* V<sub>6</sub>IrOs (space group Pm-3, #200): ML-r2SCAN elastic constant (C11) 472 GPa